# Learned estimates of DFT results for real and hypothetical materials

Compound	Symmetry	Functional	Result
GaAl3Sb4	P-43m	ML-r²SCAN+rVV10	mean linear CTE at 300 K 4.9 ×10⁻⁶ K⁻¹
PdGeSn	R-3m	ML-r²SCAN, quasi-harmonic to first order	mean linear thermal expansion coefficient at 300 K from r2SCAN 16.3 ×10⁻⁶ K⁻¹
TiP4	C2/c	ML-DFT (r2SCAN)	mean linear CTE at 300 K 8.4 ×10⁻⁶ K⁻¹
Ca3Nb3C5	R-3	ML-DFT (r2SCAN)	mean linear CTE at 300 K 7.0 ×10⁻⁶ K⁻¹